* Ba2Mg5Ge2B4O17 [P21]: ML-r2SCAN+U (remark: without LO-TO splitting) maximum zone-center phonon frequency (no LO-TO splitting) 1307 cm⁻¹
* Ag6 Bi1 F12 [P-1]: ML-r²SCAN enthalpy of formation -1.51 eV/atom
* As in W at 800 K: ML-r²SCAN free energy of solute segregation to grain boundaries -1.83 eV
* amorphous Ti84Nb16 oxide: ML-r2SCAN+rVV10 (remark: a learned potential made the glass) mass per unit volume 4.07 g/cm^3
* Cu3(PO4)2 [P-1], (11-1) surface, from the bulk band edges: ML-r²SCAN ionization potential (IP) 6.89 eV
* Cr1 O6 Sc2 Zn1 [P1], (0 0 1) slab, from the bulk band edges: ML-r2SCAN+U ionization potential (IP) 5.59 eV
* Pna21 LiB3O5(100) on Pnnm RuSb2(110), fit 2: ML-r2SCAN+rVV10 (remark: this method failed a lab check) work of separation per unit area 0.36 J/m^2
* Au1 Rh2 Sn4 [C2/m]: ML-r²SCAN estimated bandgap 0.00 eV
* N6 Ta3 Ti1 [R3]: ML-r²SCAN average linear thermal expansion coefficient at 300 K 5.8 10⁻⁶/K
* Ba1 Ga4 Ni1 [Pmma], (2 0 1) slab: ML-r²SCAN surface energy per unit area 0.82 J/m^2
* Be3 Mg2 S8 Sc1 [C2/m], Be and Sc on each other's sites, charge: 0: ML-r²SCAN formation energy of a close antisite pair 0.90 eV
* Os1 V1 Zr1 [Imma], (0 1 1) slab: ML-r²SCAN surface energy per unit area 2.87 J/m^2